Surrogate-model predictions

crystal & symmetry & case & functional & remark & transition level below conduction band (-1/-3) [eV] \\
\hline
HfO2 & Pca21 & nearest-neighbor pair of Ba on the Hf site and B on the Hf site & ML-predicted HSE06 & shallow levels aren't counted & 3.94 \\